Learned estimates of DFT results for real and hypothetical materials.

We ran ML-r2SCAN+rVV10 on VOCl₃ in No. 36 and found that its predicted smallest direct gap is 2.1 eV. When the yttrium silver germanide Y₅Ag₄Ge in No. 123 is calculated with ML-DFT-r2SCAN, the reflectance at 450 nm is 40 %. We ran ML-DFT-r2SCAN on intermetallic Mg₆ScGa₂Ni in No. 65 and found that its theoretical density is 3.4 g/cm^3. When the barium magnesium cobalt fluoride BaMgCoF₆ in No. 2 (300 K) is calculated with ML-r2SCAN+U, the wavenumber below which vibrational modes carry 90% of the heat current is 201 1/cm. When non-crystalline Zr₀.₇₂Ti₀.₂Nb₀.₀₈O₂.₀₄ is calculated with ML-r2SCAN with HSE06's shift (remark: a learned potential made the glass; this method failed a lab check), the optical constant n at 633 nm is 2.24. When Sm₄Zr₃Sc₃TaMnN₁₂ in No. 65 is calculated with ML-DFT-r2SCAN, the width of the hyperbolic region is 0.00 eV. When CuMo6Se8 in R-3 is calculated with ML-DFT-r2SCAN, the reflectivity at the dip is 38 %. When Ba2LaCu2AlO7 in Ima2 (at 300 K) is calculated with ML-DFT-r2SCAN, the phonon thermal conductivity for a grain size of 100 nm is 2.3 W m⁻¹ K⁻¹.